{"compound": "KCrO3(IO3)", "space_group": "P21/c, #14", "method": "ML-HSE06", "predicted E_gap [eV]": 3.9}
{"compound": "K2Sr2UO6", "space_group": "C2/m", "method": "ML-HSE06", "predicted E_gap [eV]": 4.3}
{"compound": "Pt2VSe3", "space_group": "P21/m, #11", "method": "ML-HSE06", "predicted E_gap [eV]": 0.0}
{"compound": "NiV3(AsO4)4", "space_group": "Pm", "method": "ML-HSE06", "predicted E_gap [eV]": 2.0}
{"compound": "AuPS4", "space_group": "P-42c, #112", "method": "ML-DD-RSH-CAM", "predicted E_gap [eV]": 2.5}
{"compound": "AgSc2F7", "space_group": "Imma, #74", "method": "ML-HSE06", "predicted E_gap [eV]": 4.9}
{"compound": "NaAu6In4", "space_group": "P-6, #174", "method": "ML-HSE06", "predicted E_gap [eV]": 0.0}
{"compound": "Sr2AgIO6", "space_group": "I4/m, #87", "method": "ML-HSE06", "predicted E_gap [eV]": 2.0}
{"compound": "Ca11Sb10", "space_group": "I4/mmm, #139", "method": "ML-HSE06", "predicted E_gap [eV]": 0.0}
{"compound": "MgCd3S4", "space_group": "P-43m, #215", "method": "ML-GW (G0W0 from r2SCAN)", "predicted E_gap [eV]": 3.1}
{"compound": "Cr2PoSI2", "space_group": "P21/m, #11", "method": "ML-HSE06", "predicted E_gap [eV]": 0.8}
{"compound": "Li5SiAs3", "space_group": "P21/c, #14", "method": "ML-HSE06", "predicted E_gap [eV]": 1.5}